Machine-learning estimates, not calculations

ML-predicted r2SCAN+rVV10 predicts that Pm-3m SrHg (111) deposited on I4<sub>1</sub>22 CdAs<sub>2</sub> (110) (remark: this method failed a lab check: work of separation) has an ideal work of separation of 1.5 J/m2.